Surrogate-model predictions

* Hf0.5Zr0.5O2 in hafnia's polar orthorhombic form, with Hf and Zr in alternate (001) planes, complex of substitutional Al on the Hf sublattice and a Mn atom occupying a Hf site: ML-estimated HSE06 (remark: shallow levels aren't counted) ε(-3/-4) above the valence band maximum 4.88 eV
* zinc-blende GaSb in F-43m, interstitial Be next to interstitial Cl: estimated HSE06 complex binding energy, Be_i(0) + Cl_i(-1) → Be_i–Cl_i(-1) 0.48 eV
* c-Si, complex formed by a vanadium interstitial and a substitutional S impurity: surrogate HSE06 pairing energy ((S<sub>Si</sub>-vanadium<sub>i</sub>)<sup>•</sup> formed from S<sub>Si</sub><sup>×</sup> + vanadium<sub>i</sub><sup>•</sup>, positive if bound) 1.6 eV
* alpha-Al2O3 in R-3c, Hf substituting for Al and Be substituting for Al on neighbouring sites: ML-estimated HSE06 Fermi-level-dependent binding energy at mid-gap 0.83 eV
* cubic In2O3, substitutional Te on the O site next to a vacant In site: surrogate HSE06 (remark: shallow levels aren't counted) ε(+1/0) above the valence band maximum 2.33 eV
* 2H-MoS2 in P63/mmc, Ti on Mo's site next to Ti on Mo's site: estimated HSE06 Fermi-level-dependent binding energy at the valence band's top 0.12 eV
* zinc-blende BAs, substitutional Ti on the B sublattice diffusing with a B vacancy [0]: estimated r2SCAN activation energy for migration 3.59 eV
* wurtzite AlN in P63mc, As atom occupying a N site paired with a Sc atom occupying an Al site: ML-predicted HSE06 reaction energy gain for As_N(+2) + Sc_Al(0) → As_N–Sc_Al(+2) 0.4 eV
* ZrO2 in P42/nmc, substitutional S on the O sublattice diffusing with a O vacancy in the 0 charge state, tetragonal: ML-estimated r2SCAN diffusion barrier 2.68 eV
* β-Ga2O3, I on O's site next to Si on Ga's site: ML-predicted HSE06 charge-conserving binding energy for I_O(+2) + Si_Ga(+1) → I_O–Si_Ga(+3) -1.1 eV
* HfSiO4 in I41/amd, Sc at a Si site beside P at an O site: ML-predicted HSE06 binding energy (positive if they attract) (P_O(+7) + Sc_Si(-1) → P_O–Sc_Si(+6)) 3.77 eV
* cubic InP in F-43m, Fe_In substitutional defect next to Zn at a site normally held by In: surrogate HSE06 defect-pair binding energy for Fe_In(-1) + Zn_In(-1) → Fe_In–Zn_In(-2) -0.33 eV
* ZrSiO4 in I41/amd, nearest-neighbour pair of an interstitial Mn atom and substitutional Sn on the Zr site: ML-HSE06 (remark: shallow levels aren't counted) +2/+1 ionization level above the VBM 3 eV
* rock-salt MgO, Y on Mg's site next to interstitial Li: ML-predicted HSE06 binding energy (positive if they attract) (between neutral defects) 0.53 eV
* α-quartz SiO2, nearest-neighbor pair of Cu at a Si site and substitutional Al on the Si sublattice: ML-estimated HSE06 pair binding energy at total charge -2 -0.19 eV
* TaN, Au_N + V_N complex, WC-type: ML-predicted r2SCAN activation energy for migration 4.9 eV
* wurtzite GaN, C_Ga-P_Ga pair: surrogate HSE06 binding energy, neutral complex from neutral partners 1.58 eV
* 2H-WS2 in P63/mmc, silicon replacing a sulfur atom next to tin replacing a tungsten atom: ML-HSE06 Fermi-level-dependent binding energy at mid-gap 0.35 eV
* wurtzite beryllium oxide, arsenic incorporated on the oxygen sublattice next to vanadium at an interstitial site: surrogate DFT-HSE06 binding energy E_b (As_O⁻ + vanadium_i⁻ → (As_O–vanadium_i)²⁻, positive means attraction) 0.71 eV
* β-Si3N4, Ca substituting for Si in the first coordination shell of substitutional C on the N site: ML-predicted HSE06 (remark: shallow levels aren't counted) position of the 0/-1 level above the VBM 1.59 eV
* zinc-blende ZnS, Re on Zn's site next to interstitial C: ML-estimated HSE06 binding energy in the neutral charge state 1.63 eV
* polar orthorhombic HfO2, Si substituting for Hf beside Ca replacing a Hf atom: estimated HSE06 association energy for Ca_Hf(-2) + Si_Hf(0) → Ca_Hf–Si_Hf(-2) 0.58 eV
* rhombohedral LaAlO3, nearest-neighbour configuration of Mg at a site normally held by Al and a single Sc atom replacing Al: ML-HSE06 (remark: shallow levels aren't counted) ε(+1/0) above the valence band maximum 0.35 eV
* tetragonal SrTiO3, S substituting for O and substitutional Sb on the Ti site side by side: ML-estimated HSE06 binding energy (positive if they attract) (Fermi level at the host's own trapped hole's level) -0.32 eV
* ZnTe, diffusing Mn interstitials in the +3 charge state, zinc-blende: ML-estimated r2SCAN kinetic barrier to long-range diffusion 0.85 eV
* 4H-SiC, 1NN complex of Te substituting for Si with an interstitial Na atom: ML-HSE06 (remark: shallow levels aren't counted) transition level above valence band (0/-1) 3.13 eV
* TiO2 in I41/amd, F migration by the interstitial mechanism, anatase, charge +1: estimated HSE06 migration barrier 1.98 eV
* orthorhombic Si2N2O, nearest-neighbor pair of N at an O site and Mg at a Si site: ML-predicted HSE06 neutral binding energy 1.58 eV
* h-BN in P63/mmc, Ba-on-B substitution adjacent to interstitial B: ML-estimated HSE06 (remark: shallow levels aren't counted) position of the +1/0 level above the VBM 2.5 eV
* CuAu-I ordered InGaAs2, interstitial Cr next to interstitial Ga, an ordered alloy: ML-predicted HSE06 binding energy at E_F = the conduction band's bottom 0.4 eV
* diamond-cubic Ge in Fd-3m, complex of Bi on the Ge site and a Cr_i interstitial: ML-predicted HSE06 (remark: shallow levels aren't counted) thermodynamic +1/0 level above the valence band 0.74 eV
* AlAs in F-43m, tantalum migration by the interstitial mechanism, zinc-blende, charge -1: surrogate HSE06 activation energy for migration 1.75 eV